Output of a DFT surrogate for real and hypothetical materials (not calculations).

At the ML-r2SCAN+rVV10 level, ZrN(100)/single-layer BiOBr shows an unrelaxed work of separation W_sep of 0.87 J/m2.
At the ML-r2SCAN+rVV10 level, Td-WTe₂/single-layer PtTe₂ shows an unrelaxed work of separation W_sep of 0.27 J/m2.
According to ML-r2SCAN+rVV10, Ga(010)/single-layer PtS₂ has an unrelaxed work of separation W_sep of 0.90 J/m2.
According to ML-r2SCAN+rVV10, Bi(0001)/single-layer GeSe has an unrelaxed work of separation W_sep of 0.40 J/m2.
According to ML-r2SCAN+rVV10, Cd(101̄0)/single-layer BiOCl has an unrelaxed work of separation W_sep of 0.27 J/m2.
At the ML-r2SCAN+rVV10 level, monolayer SnS on Zn(10-10) shows an unrelaxed work of separation W_sep of 0.52 J/m2.
At the ML-r2SCAN+rVV10 level, monolayer TiS3 on MoSi2(110) shows an unrelaxed work of separation W_sep of 1.65 J/m2.
At the ML-r2SCAN+rVV10 level, Y(0001)/single-layer SnS₂ shows an unrelaxed work of separation W_sep of 8.66 J/m2.
According to ML-r2SCAN+rVV10, Ru(0001)/single-layer Bi₂Te₃ has an unrelaxed work of separation W_sep of 1.90 J/m2.
According to ML-r2SCAN+rVV10, monolayer TiS3 on Pd(111) has an unrelaxed work of separation W_sep of 1.71 J/m2.
At the ML-r2SCAN+rVV10 level, monolayer SnS on Cd(0001) shows an unrelaxed work of separation W_sep of 0.52 J/m2.
According to ML-r2SCAN+rVV10, Zn(101̄0)/single-layer MoSe₂ has an unrelaxed work of separation W_sep of 0.43 J/m2.